Machine-learning estimates, not calculations

alpha-quartz SiO2 (P3221), Zn replacing a Si atom paired with a Na atom at an interstitial site
functional: ML-predicted HSE06
binding energy associated with Zn_Si(0) + Na_i(+1) → Zn_Si–Na_i(+1): 0.67 eV

silicon, one S atom in place of a host Si atom in the first coordination shell of the Ni_i defect
functional: surrogate HSE06
binding energy of the complex formed via S_Si(0) + Ni_i(0) → S_Si–Ni_i(0): 0.43 eV

diamond-cubic Ge (Fd-3m), complex of Zn in place of one Ge atom and Zn substituting for Ge
functional: ML-predicted HSE06
binding energy, neutral complex from neutral partners: -0.11 eV

β-silicon nitride, pair made of B on the Si site and a vanadium interstitial defect
functional: ML-estimated HSE06
pairing energy (B_Si⁻¹ + vanadium_i⁻¹ -> (B_Si–vanadium_i)⁻², positive if bound): -0.03 eV

4H-SiC, Ge occupying one C site as a nearest neighbour of Se on the Si sublattice
functional: surrogate HSE06
binding energy (positive if they attract) (Ge_C(0) + Se_Si(+1) → Ge_C–Se_Si(+1)): 0.57 eV

C (Fd-3m), N_i defect in the first coordination shell of the Cu interstitial
functional: estimated HSE06
binding energy (positive if they attract) (Fermi level at mid-gap): 2.84 eV

wurtzite AlN (P63mc), complex of Nb replacing an Al atom and O replacing a N atom
functional: surrogate HSE06
charge-conserving binding energy for Nb_Al(+2) + O_N(+1) → Nb_Al–O_N(+3): -1.47 eV

polar orthorhombic HfO2, interstitial Mn next to interstitial O
functional: ML-estimated HSE06
equilibrium binding energy at mid-gap: 1.04 eV

zinc-blende GaAs, Ta_Ga-Zn_Ga pair
functional: ML-predicted HSE06
binding energy (positive if they attract) (Ta_Ga(+1) + Zn_Ga(-1) → Ta_Ga–Zn_Ga(0)): 0.33 eV

zinc-blende CdTe, Al on Cd's site next to Ba on Cd's site
functional: ML-predicted HSE06
binding energy at E_F = the valence band's top: 0.19 eV

crystalline InGaZnO4, with Ga and Zn ordered in rows, first-neighbour pair formed by substitutional Si on the In site and B on the Zn sublattice
functional: ML-HSE06
Fermi-level-dependent binding energy at the conduction band's bottom: 0.02 eV

zincite (ZnO), Li atom at an interstitial site beside B on the Zn site
functional: surrogate HSE06
binding energy (positive if they attract) (B_Zn(+1) + Li_i(+1) → B_Zn–Li_i(+2)): -0.22 eV

bulk hexagonal BN, Ca on B's site next to Sn on B's site
functional: ML-estimated HSE06
binding energy of the complex formed via Ca_B(+1) + Sn_B(+1) → Ca_B–Sn_B(+2): 0.43 eV

tetragonal SrTiO3, Fe at a site normally held by Ti immediately neighbouring interstitial F
functional: estimated HSE06
charge-conserving binding energy for Fe_Ti(+1) + F_i(-1) → Fe_Ti–F_i(0): 0.26 eV

quartz-type GeO2, complex of Hf replacing a Ge atom and substitutional Zr on the Ge sublattice
functional: ML-estimated HSE06
binding energy in the neutral charge state: 0.01 eV

fluorite CeO2, N_i interstitial beside a Mg_Ce substitution
functional: estimated HSE06
binding energy in the neutral charge state: 3.46 eV